# ML estimates for materials that may not exist (not calculations)

compound & space group & case & functional & result \\
\hline
GeAs$_{2}$Se$_{6}$ & No. 146 & at T = 300 K & ML-r2SCAN+rVV10 & phonon thermal conductivity of the isotopically pure crystal 2.28 W/m-K \\
K3Y3HfSe8 & R-3m & at 300 K & ML-r2SCAN+rVV10 & phonon thermal conductivity of the isotopically pure crystal 2.33 W/m-K \\
AuScSnS$_{3}$ & No. 63 & at T = 300 K & ML-r²SCAN & phonon thermal conductivity of the isotopically pure crystal 1.38 W/m-K \\
ordered ZnGeAs$_{0.5}$P$_{1.5}$ & No. 5 & - & ML-r²SCAN & average lattice thermal conductivity κ$_{L}$ at 300 K without isotope scattering (Boltzmann transport equation, r2SCAN) 30.6 W/m-K \\